ML estimates for possibly hypothetical materials (not first-principles results)

Within ML-HSE06, Zn$_{3}$ScB$_{6}$PO$_{12}$ [R3m] is found to have an electronic polarisability of 24.6 Å³ per formula unit.

Cd2GeSiAs4 [I-4] was studied in ML-HSE06, where its electronic polarisability equals 36.0 Å³ per formula unit.

NaCa$_{2}$IO$_{6}$ [Fm$\bar{3}$m] was studied in ML-r²SCAN, where its electronic polarisability equals 12.8 Å³ per formula unit.

Within ML-r²SCAN+U and HSE06, NiRuTaO$_{6}$ [P4$_{2}$nm] is found to have an electronic polarisability of 16.0 Å³ per formula unit.

Cd3ZnTiWO9 [C2/m] was studied in ML-HSE06, where its electronic polarisability equals 24.2 Å³ per formula unit.

Cs$_{3}$MgZnF$_{7}$ [P2$_{1}$/m] was studied in ML-r²SCAN, where its electronic polarisability equals 15.6 Å³ per formula unit.

Within ML-r²SCAN and r²SCAN+rVV10, Sr5Se4Te [I4/mmm] is found to have an electronic polarisability of 43.6 Å³ per formula unit.

Within ML-HSE06, CsBa$_{4}$As$_{3}$ [P1] is found to have an electronic polarisability of 52.4 Å³ per formula unit.

La$_{3}$BeAlS$_{7}$ [P6$_{3}$] was studied in ML-r²SCAN and HSE06, where its electronic polarisability equals 40.2 Å³ per formula unit.

BaVTaO$_{6}$ [C2] was studied in ML-HSE06, where its electronic polarisability equals 15.8 Å³ per formula unit.

H$_{3}$InF$_{8}$ [P1] was studied in ML-PBEsol+U, where its electronic polarisability equals 9.3 Å³ per formula unit.

Within ML-r²SCAN+U and HSE06, NaGdTi3Fe2O11 [P63/mmc, hexagonal] is found to have an electronic polarisability of 28.9 Å³ per formula unit.